A fitted model's guesses for materials that may not exist (not calculations):

- amorphous Ge-Li-Ta-O (cation ratio Ge:Li:Ta = 60:32:8): an ML model of a learned potential density 3.9 g/cm³
- Sr2Sn (Pmn21), Sn_i migration, path: the easiest: ML-HSE06 on a learned potential's paths migration barrier 0.7 eV
- Ba3B2S6 (C2/c), (001) surface, from the bulk band edges: ML-r2SCAN ionization energy 4.9 eV
- Zr4RhFe (I422): ML-r2SCAN plasma frequency 2.6 eV
- amorphous Al-Sr-Si-O (cation ratio Al:Sr:Si = 63:23:14): ML-r2SCAN with HSE06's shift (remark: a learned potential made the glass; this method failed a lab check) estimated Tauc gap 5.6 eV
- palladium silicide/gallium arsenide (001) contact: ML-r2SCAN interface energy 1.1 J/m²
- C5H5AgClN5O4 (P-1), T = 300 K: ML-r2SCAN isotopically pure lattice thermal conductivity 1.0 W/(m K)
- NiPdAuIn (F-43m): ML-r2SCAN shear modulus 27 GPa
- In0.375Ga0.625As0.8125Sb0.1875/In0.125Ga0.875As heterojunction, coherently strained to (001)-oriented GaSb: ML-HSE06 + SOC (remark: this method failed a lab check) hole barrier from the first layer into the second 0.0 eV
- Ti3NbC2Sb2(0001) slab (P3m1): ML-RPBE adsorption energy of H by RPBE -0.8 eV
- ZrHfC2O5 (P-1): ML-HSE06+D3 estimated band gap 2.6 eV
- C6H5IN2O2 (P-1): ML-r2SCAN+rVV10 estimated band gap 2.3 eV
- crystalline HfTi/a-HfSiO4: ML-r2SCAN (remark: a learned potential made the glass; this method failed a lab check) effective work function 3.9 eV
- crystalline Os3Ru on amorphous HfO2: ML-r2SCAN (remark: a learned potential made the glass; this method failed a lab check) effective work function 4.6 eV
- CdZnSe2 (Pmn21), Al atom occupying a Zn lattice site: ML-r2SCAN+rVV10 with HSE06 band edges (remark: further charges may be stable) transition level above valence band (+1/0) 1.8 eV
- C4H12O3Si (P21/c): ML-r2SCAN+rVV10 bulk modulus 11 GPa